{"compound": "Ca4In5Al2", "space_group": "P2/m", "method": "ML-DFT (r2SCAN)", "elastic constant (C12) [GPa]": 27}
{"compound": "Ca2Au3Al", "space_group": "Pmm2", "method": "ML-DFT (r2SCAN)", "elastic constant (C12) [GPa]": 52}
{"compound": "PbTl4P2S8", "space_group": "Ibam", "method": "ML-r²SCAN+rVV10", "elastic constant (C12) [GPa]": 19}
{"compound": "TlSi5Se8", "space_group": "C2/m", "method": "ML-DFT (r2SCAN)", "elastic constant (C12) [GPa]": 12}